Machine-learning estimates, not calculations

{"compound": "CuAlTe₂(110) deposited on RbNdS₂(0001)", "method": "ML-predicted r2SCAN+rVV10", "interfacial work of separation [J m⁻²]": 0.2}
{"compound": "Ni(001)/β-silicon nitride-type Si₃N₄(101̄0)", "method": "ML-predicted r2SCAN+rVV10", "remark": "this method failed its lab check", "interfacial work of separation [J m⁻²]": 3}
{"compound": "R-3m CdCl2(0001) on R-3 SbI3(0001)", "method": "ML-predicted r2SCAN+rVV10", "interfacial work of separation [J m⁻²]": 0.2}
{"compound": "P-3m1 PtSe2(0001) on I4/mcm Fe2B(211)", "method": "ML-predicted r2SCAN+rVV10", "interfacial work of separation [J m⁻²]": 1.4}
{"compound": "Fe(110)/Al-terminated Ti₃AlC₂(0001)", "method": "ML-predicted r2SCAN+rVV10", "remark": "this method has passed no lab check, and failed one on pairs that react", "interfacial work of separation [J m⁻²]": 3.8}
{"compound": "C2/c Pd5B2(100) on P4/mmm TiAl(101)", "method": "ML-predicted r2SCAN+rVV10", "interfacial work of separation [J m⁻²]": 4}
{"compound": "LaCuOSe(100) deposited on Sr₂NI(101̄4)", "method": "ML-predicted r2SCAN+rVV10", "interfacial work of separation [J m⁻²]": 1}
{"compound": "Pd₅B₂(100) deposited on TaO₂(101)", "method": "ML-predicted r2SCAN+rVV10", "interfacial work of separation [J m⁻²]": 2.7}
{"compound": "MgO(100) deposited on Cu₂HgSiTe₄(001)", "method": "ML-predicted r2SCAN+rVV10", "interfacial work of separation [J m⁻²]": 0.5}
{"compound": "P63/mmc Zn(0001) on Fm-3m SrSe(100)", "method": "ML-predicted r2SCAN+rVV10", "remark": "this method failed a lab check: work of separation", "interfacial work of separation [J m⁻²]": 0.7}
{"compound": "Al₃Sc(111)/TiN(110)", "method": "ML-predicted r2SCAN+rVV10", "remark": "this method has passed no lab check, and failed one on pairs that react", "interfacial work of separation [J m⁻²]": 2.7}
{"compound": "Gd₂BiO₂(103) deposited on GaSb(110)", "method": "ML-predicted r2SCAN+rVV10", "remark": "this method failed a lab check: work of separation", "interfacial work of separation [J m⁻²]": 0.8}
{"compound": "P-62m Pt2Ge(11-21) on Cmc21 Ge2ON2(100)", "method": "ML-predicted r2SCAN+rVV10", "remark": "this method failed a lab check: work of separation", "interfacial work of separation [J m⁻²]": 2.2}
{"compound": "ScPd₃(111) deposited on SrMnO₃(111)", "method": "ML-predicted r2SCAN+rVV10", "remark": "this method failed a lab check: work of separation", "interfacial work of separation [J m⁻²]": 2.7}
{"compound": "V₅Si₃(110) deposited on Ni(111)", "method": "ML-predicted r2SCAN+rVV10", "interfacial work of separation [J m⁻²]": 4.7}
{"compound": "TiRe(100) deposited on V₃S(110)", "method": "ML-predicted r2SCAN+rVV10", "interfacial work of separation [J m⁻²]": 6.3}